Machine-learning estimates, not calculations

ML-HSE06 predicts that interstitial Co next to interstitial H in diamond cubic Si in Fd-3m has a binding energy E_b (positive if bound) for (Co_i-H_i)^2+ formed from Co_i^+ + H_i^+ of -0.2 eV.
estimated HSE06 gives the beryllium-cadmium pair (Be_Ti–Cd_Sr) in tetragonal TiSrO3 in I4/mcm a binding energy E_b (positive if bound) for Fermi energy at mid-gap of 0.04 eV.
surrogate HSE06 gives the boron-lithium pair (B_In–Li_i) in zinc-blende InP a binding energy E_b (positive if bound) for (B_In-Li_i)^+ formed from B_In^0 + Li_i^+ of 0.02 eV.
ML-HSE06 gives Ca on Ga's site next to a vacancy of Ga in β-Ga2O3 in C2/m a binding energy E_b (positive if bound) for neutral pair from neutral constituents of 1.84 eV.
ML-predicted HSE06 gives the tin-cobalt pair (Sn_Al–Co_i) in α-Al2O3 a binding energy E_b (positive if bound) for (Sn_Al-Co_i)^2+ formed from Sn_Al^+ + Co_i^+ of -0.36 eV.
surrogate HSE06 gives Zr on Ga's site next to interstitial Be in zinc-blende GaAs in F-43m a binding energy E_b (positive if bound) for (Zr_Ga-Be_i)^+ formed from Zr_Ga^+ + Be_i^0 of 0.39 eV.
ML-estimated HSE06 gives the aluminum-beryllium pair (Al_Ga–Be_i) in monoclinic indium gallium zinc oxide (InGaZnO4) in P2/m (alloy in an ordered configuration) a binding energy E_b (positive if bound) for (Al_Ga-Be_i)^2+ formed from Al_Ga^0 + Be_i^2+ of 0.06 eV.
ML-estimated HSE06 gives the phosphorus-titanium pair (P_O–Ti_La) in A-type La2O3 a binding energy E_b (positive if bound) for (P_O-Ti_La)^0 formed from P_O^- + Ti_La^+ of 1.25 eV.
ML-estimated HSE06 predicts that the carbon-zinc pair (C_Ge–Zn_Ge) in diamond-cubic Ge has a binding energy E_b (positive if bound) for (C_Ge-Zn_Ge)^2- formed from C_Ge^0 + Zn_Ge^2- of 0.4 eV.
ML-HSE06 gives the selenium-silicon pair (Se_O–Si_Hf) in monoclinic HfO2 in P2_1/c a binding energy E_b (positive if bound) for (Se_O-Si_Hf)^4+ formed from Se_O^4+ + Si_Hf^0 of 3.07 eV.
estimated HSE06 predicts that the aluminum-copper pair (Al_Si–Cu_i) in tetragonal HfSiO4 in I4_1/amd has a binding energy E_b (positive if bound) for Fermi energy at the valence band edge of 0.72 eV.
ML-HSE06 predicts that the lanthanum-lithium pair (La_Hf–Li_i) in monoclinic ordered Hf0.5Zr0.5O2 in Pc (alloy in an ordered configuration) has a binding energy E_b (positive if bound) for (La_Hf-Li_i)^2+ formed from La_Hf^+ + Li_i^+ of 0.03 eV.
estimated HSE06 predicts that the selenium-selenium pair (Se_O–Se_O) in α-quartz SiO2 in P3_221 has a binding energy E_b (positive if bound) for (Se_O-Se_O)^0 formed from Se_O^0 + Se_O^0 of 0.14 eV.
surrogate HSE06 gives the carbon-carbon pair (C_S–C_Zn) in zinc-blende ZnS in F-43m a binding energy E_b (positive if bound) for (C_S-C_Zn)^2+ formed from C_S^0 + C_Zn^2+ of 1.66 eV.
surrogate HSE06 gives the germanium-chlorine pair (Ge_Zr–Cl_i) in m-ZrO2 a binding energy E_b (positive if bound) for (Ge_Zr-Cl_i)^2- formed from Ge_Zr^2- + Cl_i^0 of 0.6 eV.
ML-HSE06 predicts that the fluorine-niobium pair (F_O–Nb_Ce) in cubic CeO2 has a binding energy E_b (positive if bound) for (F_O-Nb_Ce)^0 formed from F_O^+ + Nb_Ce^- of 0.33 eV.
ML-estimated HSE06 gives Si on C's site next to a vacancy of Si in 4H-SiC in P63mc a binding energy E_b (positive if bound) for (Si_C-V_Si)^3+ formed from Si_C^+ + V_Si^0 + 2 h⁺ of 3.55 eV.
ML-HSE06 predicts that the aluminum-scandium pair (Al_Ge–Sc_Ge) in α-quartz GeO2 in P3_121 has a binding energy E_b (positive if bound) for (Al_Ge-Sc_Ge)^0 formed from Al_Ge^0 + Sc_Ge^0 of 0.91 eV.
ML-estimated HSE06 gives the silver-phosphorus pair (Ag_Si–P_N) in beta-Si3N4 a binding energy E_b (positive if bound) for (Ag_Si-P_N)^+ formed from Ag_Si^0 + P_N^+ of 4.03 eV.
ML-predicted HSE06 predicts that Mg on Si's site next to a vacancy of Si in Si2N2O in Cmc21 has a binding energy E_b (positive if bound) for neutral pair from neutral constituents of 2.68 eV.
estimated HSE06 gives the phosphorus-yttrium pair (P_N–Y_Ga) in wurtzite GaN in P6_3mc a binding energy E_b (positive if bound) for (P_N-Y_Ga)^5+ formed from P_N^+ + Y_Ga^0 + 4 h⁺ of 0.24 eV.
estimated HSE06 predicts that the antimony-tungsten pair (Sb_Sn–W_Sn) in rutile SnO2 in P4_2/mnm has a binding energy E_b (positive if bound) for (Sb_Sn-W_Sn)^+ formed from Sb_Sn^+ + W_Sn^0 of 0.04 eV.
ML-HSE06 gives the lithium-rhenium pair (Li_Al–Re_Al) in wurtzite AlN in P6_3mc a binding energy E_b (positive if bound) for (Li_Al-Re_Al)^+ formed from Li_Al^- + Re_Al^2+ of 2.01 eV.
ML-HSE06 gives the nickel-zinc pair (Ni_In–Zn_In) in bixbyite In2O3 in Ia-3 a binding energy E_b (positive if bound) for (Ni_In-Zn_In)^2- formed from Ni_In^- + Zn_In^- of -0.28 eV.
estimated HSE06 predicts that the molybdenum-cobalt pair (Mo_Zn–Co_i) in wurtzite ZnO has a binding energy E_b (positive if bound) for (Mo_Zn-Co_i)^2+ formed from Mo_Zn^+ + Co_i^+ of -0.43 eV.
ML-predicted HSE06 gives interstitial C next to interstitial vanadium (V, which isn't a vacancy) in cubic BAs in F-43m a binding energy E_b (positive if bound) for Fermi energy at the conduction band edge of 1.24 eV.
ML-HSE06 predicts that the fluorine-oxygen pair (F_Se–O_i) in 2H-WSe2 in P6_3/mmc has a binding energy E_b (positive if bound) for (F_Se-O_i)^- formed from F_Se^- + O_i^0 of 1.48 eV.
surrogate HSE06 gives the hafnium-lanthanum pair (Hf_Y–La_Y) in bixbyite Y2O3 a binding energy E_b (positive if bound) for (Hf_Y-La_Y)^2+ formed from Hf_Y^+ + La_Y^+ of -0.07 eV.
ML-estimated HSE06 predicts that the hafnium-sulfur pair (Hf_Sc–S_O) in bixbyite Sc2O3 has a binding energy E_b (positive if bound) for (Hf_Sc-S_O)^+ formed from Hf_Sc^+ + S_O^0 of 0.06 eV.
ML-predicted HSE06 predicts that the beryllium-germanium pair (Be_In–Ge_In) in CuAu-I ordered In0.5Ga0.5As (alloy in an ordered configuration) has a binding energy E_b (positive if bound) for (Be_In-Ge_In)^0 formed from Be_In^- + Ge_In^+ of 0.18 eV.
estimated HSE06 gives the aluminum-vacancy pair (Al_Mo–V_Mo) in molybdenite (MoS2) in P6_3/mmc a binding energy E_b (positive if bound) for (Al_Mo-V_Mo)^- formed from Al_Mo^- + V_Mo^0 of 1.16 eV.
surrogate HSE06 gives the titanium-titanium pair (Ti_Sn–Ti_Sn) in alpha-SnO a binding energy E_b (positive if bound) for (Ti_Sn-Ti_Sn)^0 formed from Ti_Sn^0 + Ti_Sn^0 of -0.01 eV.